Au2Rh in I4/mmm by ML-r2SCAN meta-GGA -> plasma frequency 5.89 eV
Li2SrSc2O5 in C2/m by ML-r2SCAN+U -> incompressibility 122 GPa
amorphous Ga6Si19Sb4S71 (at.%) by ML-r2SCAN+D3 (remark: a learned potential made the glass) -> estimated bandgap without tail states 2.27 eV
film of rhombohedral YOF (0001) on ferroelectric orthorhombic ZrO2 (100) by ML-r2SCAN+rVV10 with HSE06 band edges -> band offset VBM(film) − VBM(substrate) 0.21 eV
monoclinic Ca8RhIn2 in C2/m, no. 12 by ML-r2SCAN meta-GGA -> shear modulus of elasticity 14.6 GPa
amorphous TeO2–Ta2O5 (75 mol% TeO2, 25 mol% Ta2O5) by ML-r2SCAN meta-GGA (remark: a learned potential made the glass) -> dielectric constant κ (static) 22.1
amorphous In19Sb30Te6Se45 (at.%) by ML-r2SCAN meta-GGA (remark: a learned potential made the glass) -> dielectric constant κ (static) 32.8
amorphous Ge32As37Te31 (at.%) by ML-r2SCAN+rVV10 (remark: a learned potential made the glass) -> density ρ 5.22 g/cm³
S2Te in P1, at 300 K by ML-r2SCAN+rVV10 -> isotope-pure lattice thermal conductivity (LTC) 1.17 W/(m K)
orthorhombic Ag2HgGeS4 in Pmn21, no. 31, neutral vacancy on the Ge sublattice, at the Ge-rich extreme by ML-r2SCAN meta-GGA -> formation enthalpy 3.41 eV
P4/nmm LaOF(101) on Fd-3m C(111) by ML-r2SCAN+rVV10 with HSE06 band edges -> band offset VBM(film) − VBM(substrate) -0.84 eV
SnS2 monolayer in contact with Zn (0001) by ML-r2SCAN+rVV10 -> energy per unit area to separate the interface into unrelaxed slabs 0.52 J m⁻²
amorphous SiO2/HfO2 gate stack with 75% Ag–25% Ba oxide dipole layer by ML-r2SCAN meta-GGA (remark: a learned potential made the glass; this method failed a lab check; the HfO2 is largely crystalline) -> gate threshold voltage shift -1.099 V
orthorhombic Cs10RbScH5F9 in Imm2, no. 44, vacancy on the F sublattice by ML-r2SCAN with HSE06 band edges (remark: further charges may be stable) -> charge-state transition level (+/0) referenced to the VBM 2.90 eV
rhombohedral Fr3Os2O8 in R-3m, no. 166 by ML-r2SCAN meta-GGA -> ΔHf -1.43 eV atom⁻¹
Al4Tl4Ni5Pb7 in C2/m by ML-r2SCAN meta-GGA -> resistivity ρ at 300 K 59 μΩ·cm